Learned estimates of DFT results for known or invented materials.

[ML-r2SCAN+rVV10] Nb0.3Zr0.08Si0.45Se0.17 glass (remark: a learned potential made the glass): Young's modulus of elasticity = 123 GPa